| formula | space group | case | theory | adsorption energy of H by RPBE [eV] |
|---|---|---|---|---|
| Mg7Co | P-6m2 | (0001) surface | ML-RPBE | -0.16 |